Predictions of a model fitted to DFT for materials that may not exist.

Calculations on the (10-11) surface plane of RbLaS2 (space group #166) (from the bulk band edges) with ML-HSE06 hybrid DFT yield an ionization potential of 5.10 eV.
With ML-r2SCAN+rVV10 with HSE06 band edges, we obtain for a TaNi2(001)/calcium sulfide (100) stack (remark: this method failed a lab check) an electron barrier of 0.73 eV.
Calculations on C6H2Cl3NO2 (space group Pm) with ML-r2SCAN+rVV10 yield a hole mass of 5.1 m_e.
With ML-r2SCAN meta-GGA, we obtain for YNi4Si (space group #65) a resistivity at 300 K of 14.5 μΩ cm.